According to ML-r²SCAN, CaAl2O4 (P4122) (at 300 K) has an upper cut-off frequency enclosing 50% of the integrated spectral thermal conductivity κ(ω) of 87.5 cm-1.
According to ML-r²SCAN+U, Ag2NiGaF7 (Imma) (at 300 K) has an upper cut-off frequency enclosing 50% of the integrated spectral thermal conductivity κ(ω) of 66.2 cm-1.
According to ML-r²SCAN+rVV10, MgCa2As2 (P-3m1) (at 300 K) has an upper cut-off frequency enclosing 50% of the integrated spectral thermal conductivity κ(ω) of 56.9 cm-1.
At the ML-r²SCAN+U level, Ca4NiO6 (R-3c) (at 300 K) shows an upper cut-off frequency enclosing 50% of the integrated spectral thermal conductivity κ(ω) of 95 cm-1.
At the ML-r²SCAN+rVV10 level, Ag2SnTe2O (Cmc2_1) (at 300 K) shows an upper cut-off frequency enclosing 50% of the integrated spectral thermal conductivity κ(ω) of 21.3 cm-1.
At the ML-r²SCAN+rVV10 level, CuAl2Se4 (P4mm) (at 300 K) shows an upper cut-off frequency enclosing 50% of the integrated spectral thermal conductivity κ(ω) of 36.5 cm-1.
According to ML-r²SCAN, Ba3RuO6 (R-3) (at 300 K) has an upper cut-off frequency enclosing 50% of the integrated spectral thermal conductivity κ(ω) of 35.4 cm-1.
At the ML-r²SCAN+U level, PbVO3 (P4mm) (at 300 K) shows an upper cut-off frequency enclosing 50% of the integrated spectral thermal conductivity κ(ω) of 47.3 cm-1.